About these data: all values are estimated by a machine-learned model of the named method and are neither calculated nor measured. Some random noise has been added.

Estimated r2SCAN dopant segregation energy for S occupying one Ge site where NbNi3 meets Ge(111) (remark: an idealized interface): -2.6 eV.
We consider interstitial S immediately neighbouring Cu occupying one Sn site in litharge-type SnO, for which the estimated HSE06 neutral complex binding energy is 0.4 eV.
The short answer is that the estimated r2SCAN segregation energy (minimum dopant energy over interface sites minus its energy within the semiconductor) for Bi at a site normally held by Si at the interface that SiGe(001) forms with Gd (remark: an idealized interface) is -2.22 eV.
Entry for Be on the Si sublattice at an interface site in the amorphous Y0.6B0.4O1.5/Si(001) stack (remark: an idealized interface; a learned potential made the glass): estimated r2SCAN dopant segregation energy = -0.9 eV.
For substitutional Li on the Ga site in the first coordination shell of an interstitial H atom in In0.5Ga0.5As, with In and Ga in alternate (001) planes (the real alloy is mostly random) (remark: all defects neutral), the pairwise binding energy expected from estimated HSE06 is 1.8 eV.
Estimated HSE06 capture energy (drop in energy on adding one neutral interstitial to the neutral cluster) for the Na interstitial held at the vacancy-dopant cluster Zn3V in Ge: 2.0 eV.
Question: For Zn at a site normally held by Si and one Ti atom in an interstitial position on neighbouring sites in Si, what is the complex binding energy (sum of the two neutral formation energies minus that of the neutral pair) in estimated HSE06? Answer: about 2.1 eV.
